These notes report only estimates from a machine-learned model of what the named methods would give, not calculations or measurements. Some random noise has been added.

In estimated r2SCAN, the dopant segregation energy (best interface site relative to the semiconductor interior, negative if the interface is preferred) associated with C substituting for Si placed at the Li (bcc)-on-Si (100) interface (remark: an idealized interface) is about -0.9 eV.
Estimated HSE06 | a vacancy of O next to interstitial Fe in cubic Sc2O3 (Ia-3) | pair binding energy (neutral pair from neutral constituents, positive = bound) | 0.9 eV
For a Sb_{Ge}-Ru_{i} pair in diamond-cubic germanium (Fd-3m), the estimated HSE06 binding energy (positive if they attract) (between neutral defects) is 1.0 eV.
For reference, the estimated HSE06 association energy for neutral defects (energy cost of separating the pair) for the complex formed by a Na-on-Ge substitution and a Se-on-Si substitution in zinc-blende Si0.5Ge0.5 (an ordered alloy) is about 3.02 eV.
Q: What is the estimated r²SCAN+rVV10 relaxed separation work for Ag (001) in contact with In2O3 (0001) (corundum type) across an interface containing 10.8 atoms/nm² of O (remark: this method failed a lab check: a work of adhesion's change between two substrates)? A: about 1.2 J/m^2.
In the case of TiAl (101) on anti-rutile-type Ti2N (101) with 8.8 O atoms per square nanometre trapped beneath the film (remark: this method has passed no lab check, and failed one on pairs that react), the relaxed separation work from estimated r²SCAN+rVV10 is 2.85 J/m^2.
[estimated HSE06] The total complex binding energy (summed formation energies of the neutral constituents minus that of the neutral cluster) for the vacancy-dopant cluster Ga3BeV in diamond cubic Si is 5.2 eV.
With estimated HSE06, the binding energy of the complex for neutral defects (> 0 is attractive) for P on As's site next to Si on As's site in zinc-blende GaAs (F-43m) is 0.08 eV.
